Rough figures, taken from calculations and perturbed at random

Crystal  Symmetry  Case  Method  (+1/+2) CTL above the VBM [eV]
monoclinic HfO₂  P2₁/c  W-Zr pair (W_Hf–Zr_Hf)  approximate DFT-HSE06  2.77